Task: estimate the ML-r2SCAN+rVV10 result for AuTa6W5 (Immm, #71).
Answer: ΔH_f -0.10 eV atom⁻¹

Task: estimate the ML-r²SCAN result for YInBaSi2 (I-4m2).
Answer: ΔH_f -0.56 eV atom⁻¹

Q: What does ML-HSE06 give for As3LaZn3 (R-3, #148)?
A: The ΔH_f is -0.74 eV atom⁻¹.

Q: What does ML-r²SCAN give for Sc3Pa2Ni9BiP3 (R3m)?
A: The ΔH_f is -0.77 eV atom⁻¹.

Task: estimate the ML-r²SCAN result for AlAu2GeLa (P4/nmm, #129).
Answer: ΔH_f -0.79 eV atom⁻¹

Task: estimate the ML-r2SCANh result for BaHg3Mg8S12 (P1, #1).
Answer: ΔH_f -1.35 eV atom⁻¹

Task: estimate the ML-r²SCAN result for Ag6AsNi4O12Sb (R-3c, #167).
Answer: ΔH_f -0.89 eV atom⁻¹

Q: What does ML-r²SCAN give for EuSc(BO3)2 (R-3)?
A: The ΔH_f is -3.13 eV atom⁻¹.